compound  theory  remark  formation energy [eV/atom]
amorphous Cu62W38  ML-r²SCAN  a learned potential made the glass  0.36
amorphous (ZrO2)0.87(ZnO)0.13  ML-r2SCAN+rVV10  a learned potential made the glass  -3.48
amorphous Si44C44Hf12 at 2.736 g/cm³  ML-r2SCAN+rVV10  a learned potential made the glass  -0.01
amorphous Co40Zr29Ta17Al14 oxide  ML-r2SCAN+rVV10  a learned potential made the glass  -2.89
amorphous Si11C55O5H29 (mass density 2.857 g cm⁻³)  ML-r2SCAN+rVV10  a learned potential made the glass  0.14
amorphous Si15C70H15 (at.%, mass density 2.314 g cm⁻³)  ML-r2SCAN+rVV10  a learned potential made the glass  0.41
a-Si₀.₇₅Ba₀.₁₆Na₀.₀₉OxNy (N/(N+O) = 0.19)  ML-r2SCAN+rVV10  a learned potential made the glass  -2.62
amorphous Si39Sb21Te12Se28  ML-r2SCAN+rVV10  a learned potential made the glass  -0.06
amorphous As10Sb6Se84  ML-r2SCAN+rVV10  a learned potential made the glass  0.04
amorphous 33HfO2·29SrO·24ZrO2·14MgO  ML-r2SCAN+rVV10  a learned potential made the glass  -3.51
amorphous TaO2.109N0.261  ML-r2SCAN+rVV10  a learned potential made the glass  -2.84
amorphous Si60As15Te25  ML-r2SCAN+rVV10  a learned potential made the glass  0.10
amorphous Ti52Hf14Zr11P23  ML-r²SCAN  a learned potential made the glass  -0.60
amorphous Si47K24Na23Li6 oxide  ML-r2SCAN+rVV10  a learned potential made the glass  -2.69
amorphous Sn70Al23Ag7 oxide  ML-r2SCAN+rVV10  a learned potential made the glass  -2.00
amorphous 46.7SnO2·27.2SiO2·17.4ZnO·8.7Ta2O5  ML-r2SCAN+rVV10  a learned potential made the glass  -2.24